Approximate values: calculated results with some random noise added.

Next is an yttrium–lanthanum defect pair (Y_Zr–La_Zr) in zircon-type ZrSiO4, where approximate PBE0 puts the E_bind (La_Zr^× + Y_Zr′ -> (La_Zr–Y_Zr)′, isolated defects minus complex) at 0.55 eV.
In the case of B on Si's site next to Ga on Si's site in 4H-SiC (P63mc), the E_bind (neutral pair from neutral constituents, isolated defects minus complex) from approximate DFT-HSE06 is about 1.08 eV.
Method: approximate r²SCAN+rVV10 with HSE06 band edges; property: conduction-band edge of the top layer above that of the bottom layer; structure: 1L-MoSi2N4/1L-PbFI; value: 0.48 eV.
Checked the approximate DFT-r2SCAN E_bind (Ga_Si′ + Ti_Si^× -> (Ga_Si–Ti_Si)′, isolated defects minus complex) for a titanium–gallium defect pair (Ti_Si–Ga_Si) in 4H-carborundum (P6_3mc) and got about -0.22 eV.
Question: For a tin–carbon defect pair (Sn_Si–C_O) in alpha-quartz silicon(IV) oxide (P3_221) (remark: C_O–Sn_Si(+2) may not be converged; the host may rearrange around C_O–Sn_Si(+2)), what is the metastable (+/2+) defect level below the bottom of the conduction band in approximate DFT-HSE06? Answer: about 4.51 eV.
System: a nitrogen–aluminum defect pair (N_O–Al_Zr) in monoclinic zirconium(IV) oxide (P2_1/c); functional: approximate DFT-r2SCAN; relative energy of the most stable configuration found at 4.27 Å separation (q = -2, closest pair set to zero): about -0.17 eV.
Note that the approximate DFT-HSE06 E_seg (relative to bulk In0.5Al0.5As) for the copper interstitial at the interface between In0.5Al0.5As and the InP(001) substrate (areal density 1.43 × 10¹⁴ cm⁻²) is 0.1 eV.
According to approximate r²SCAN (VASP, relaxed), the change in electron barrier height (ΔΦB,n) for substitutional In on Si site 2 (1 Hf and 4 Si neighbors) in layer 2 of the a-Hf0.50Si0.50/Si interface (sample 3) equals about 0.21 eV.
Based on approximate DFT-HSE06, the E_bind (C_O′′ + Ge_Ga^• -> (C_O–Ge_Ga)′, isolated defects minus complex) for C on O's site next to Ge on Ga's site in beta-Ga2O3 (C2/m) is estimated at about 1.83 eV.
The approximate dielectric-dependent hybrid + SOC number for the conduction-band edge of the second layer above that of the first layer of the junction between β-Al0.5In0.5GaO3 and β-Al0.75In0.25GaO3, (001) orientation, at the in-plane lattice constant of β-Ga2O3 is about 0.50 eV.
Q: What is the approximate HSE06 + SOC valence-band edge of the first layer above that of the second layer for the junction between In0.5625Al0.4375As and AlAs0.3125Sb0.6875, (001) orientation, at the in-plane lattice constant of InP? A: -0.49 eV.
Here the valence-band edge of the film above that of the substrate for F-43m GaP(110) on Ama2 Sr2GeSe4(100) is given by approximate r²SCAN+rVV10 with HSE06 band edges as 0.8 eV.
For the energy with respect to the principal interfacial site when replacing Ga in the eighth atomic plane of In0.5Ga0.5P of zinc incorporated on aluminum, gallium or indium sites at the interface between In0.5Al0.5P and the In0.5Ga0.5P(001) substrate (areal density 1.55 × 10¹⁴ cm⁻²), approximate DFT-r2SCAN yields about -0.05 eV.
